Surrogate-model predictions

Compound  Functional  Work of separation (WoS) [J m⁻²]
lanthanum indate (100) [Pnma]/LiAlGe(110) [F-43m] junction  ML-r2SCAN+rVV10  2.07